{"formula": "Na3Cu2O4", "sg": "Cmcm", "case": "at 300 K", "xc": "ML-r²SCAN", "phonon thermal conductivity of the isotopically pure crystal [W/(m·K)]": 4.7}
{"formula": "RbAcW2O8", "sg": "C2/m", "case": "at 300 K", "xc": "ML-r²SCAN", "phonon thermal conductivity of the isotopically pure crystal [W/(m·K)]": 2.15}